| crystal | symmetry | system | functional | result |
|---|---|---|---|---|
| NiRhO3 | Cmmm | - | ML-r2SCAN | spin polarisation at the Fermi level 50 % |
| AgTe2O11 | Ima2, #46 | - | ML-r2SCAN | predicted direct gap E_g,dir with spin-orbit coupling included 0.65 eV |
| ZnSb2F12 | P-1 | at 300 K | ML-r2SCAN+rVV10 | lattice contribution to the thermal conductivity 1.55 W/mK |
| potassium tetrachlorogallate | P2/c, #13 | - | ML-r2SCAN+rVV10 | first-order pressure coefficient of the electronic gap -2 meV/GPa |